Output of a DFT surrogate for real and hypothetical materials (not first-principles results).

Calculations on the junction between Ga0.75In0.25As and Ga0.5625In0.4375P (substrate: GaAs(110)) with ML-HSE06 with spin–orbit coupling (remark: this method failed a lab check) yield a ΔEv (first layer relative to the second layer) of 0.6 eV.
Calculations on La5Sb4AsP2 [P2_1/c] with ML-HSE06 yield an estimated bandgap of 0.0 eV.
With an ML model of the study of adsorption in HSE06 (starting from r2SCAN's structures), we obtain for NiAuS2(11-20) surface [P6_3/mmc] a HCOO adsorption energy (HSE06) of -0.6 eV.
Calculations on Ba2MnV3O3F15 [P1] with ML-r2SCAN yield a static k value of 9.
With ML-r2SCAN+rVV10, we obtain for the I4/mmm Pt2Si(101)/F-43m InSb(100) interface (remark: this method failed a lab check) an ideal work of separation (W_sep) of 1.7 J m⁻².
Calculations on Lu8Te11(113) surface [P-1] with ML-r2SCAN yield a surface energy per unit area of 0.4 J m⁻².
With ML-r2SCAN, we obtain for C6H13CdNO9 [P21] a G of 11 GPa.
Calculations on chalcopyrite AlGaP2(102) surface with ML-r2SCAN yield a surface energy per unit area of 1.0 J m⁻².